Output of a DFT surrogate.

We ran ML-r²SCAN on Zn12SnGe2Rh15 (space group P4/mmm) and found that its plasma frequency is 5.1 eV.
We ran ML-r2SCAN, from the Fermi surface on Ba5SbI4 (space group I4/m) and found that its mean plasma frequency is 3.3 eV.
We ran ML-r²SCAN on ScRhSr2 intermetallic (space group I4/mmm) and found that its plasma frequency is 2.8 eV.
When ZrTa5Mn6 intermetallic (space group Cmmm) is calculated with ML-r²SCAN, the plasma frequency is 4.6 eV.
We ran ML-r²SCAN on Cr2Ca6ON (space group Fm-3m) and found that its plasma frequency is 2.3 eV.
We ran ML-r²SCAN on Sr2Zn2Si (space group C2/m) and found that its plasma frequency is 2.5 eV.
When the scandium vanadium oxide Sc3VO (space group P4/mmm) is calculated with ML-r2SCAN+U, the plasma frequency is 1.5 eV.
When the niobium chromium silicide NbCrSi4 (space group C2/m) is calculated with ML-r²SCAN, the plasma frequency is 3.8 eV.
When Bi8Ag2Nd3Sr3O30 (space group Cmmm) is calculated with ML-r²SCAN, the plasma frequency is 1.1 eV.
We ran ML-r2SCAN+rVV10 on Au2InGa intermetallic (space group P2_1/m) and found that its plasma frequency is 7.0 eV.
When CaMgNi (space group Pnma) is calculated with ML-r²SCAN, the plasma frequency is 3.9 eV.
We ran ML-r²SCAN on Hf6TiVSb4N4 (space group P1) and found that its plasma frequency is 2.4 eV.
When Mn3W2Pt intermetallic (space group Imma) is calculated with ML-r²SCAN, the plasma frequency is 3.0 eV.
We ran ML-r²SCAN on La8Ir2Ni intermetallic (space group Cm) and found that its plasma frequency is 1.8 eV.
When Ti6Zn16Pd9Pt5 intermetallic (space group P2/c) is calculated with ML-r²SCAN, the plasma frequency is 2.5 eV.
When AgZn14Al (space group Amm2) is calculated with ML-r²SCAN, the plasma frequency is 7.6 eV.
When the hafnium magnesium palladium nitride Hf13Mg7PdN14 (space group C2/m) is calculated with ML-r²SCAN, the plasma frequency is 2.8 eV.
When ThIrAl intermetallic (space group P-62m) is calculated with ML-r²SCAN, the plasma frequency is 3.2 eV.
We ran ML-r²SCAN on the cesium platinum germanide Cs2Pt3Ge4 (space group P2_1/m) and found that its plasma frequency is 2.6 eV.
When Zr2Ni2Cu intermetallic (space group P4/mbm) is calculated with ML-r²SCAN, the plasma frequency is 3.8 eV.
We ran ML-r²SCAN on the radium bromide RaBr (space group Fddd) and found that its plasma frequency is 2.1 eV.
When the gold tantalum oxide Au8Ta2O15 (space group C2/c) is calculated with ML-r2SCAN, from the Fermi surface, the mean plasma frequency is 1.3 eV.
We ran ML-r2SCAN, from the Fermi surface on LaPd2Al3 intermetallic (space group P2_12_12_1) and found that its mean plasma frequency is 2.7 eV.
When Cu2IrZn (space group P4/mmm) is calculated with ML-r²SCAN, the plasma frequency is 5.7 eV.